Surrogate-model predictions

| Formula | Functional | Remark | Ideal work of separation [J/m²] |
|---|---|---|---|
| hexagonal NbN(10-12) on a hexagonal InGaO3(10-12) substrate | surrogate r²SCAN+rVV10 | this method failed a lab check: work of separation | 3.43 |